Estimates, from a fitted model

Table. ML-estimated bandgap [eV].
Li0.5GePb1.65Sr0.1S4 = 2.07
KO3PdY = 1.76
NaPSe6 = 2.12
Zn0.01Cd0.99SeB0.01 (F-43m) = 1.74
AgIn9Se14 = 1.29
In0.39Ga0.61As = 0.88
HoScTe3 = 0.50
Dy3Mg0.5Si0.95Sn0.05S7 = 2.63
CsNa0.7Tl0.3MoO4 = 3.90
Cu0.1Pb0.9O1.968 = 1.85
Ga1.8In0.2O3 = 4.64
Fe0.03B0.97 = 1.47
Co2IO7S = 3.42
Cs2ZnBi2S4.25Te0.75 (Pnma) = 1.40
ordered Sb0.25P0.75In = 0.89
Se0.97S2 = 2.22
CsAl5Cd4S12 = 3.43
Mg0.77Zn0.23Te = 2.99
CsRb5Te3 = 3.07
Rb0.75Cs0.25HgSbSe3 = 1.71
CaNiOS = 1.25
CuPbS2SbSe = 1.07
BI2O3RbZn2 = 5.34
Pb2MgTe0.94Ge0.06O6 = 3.34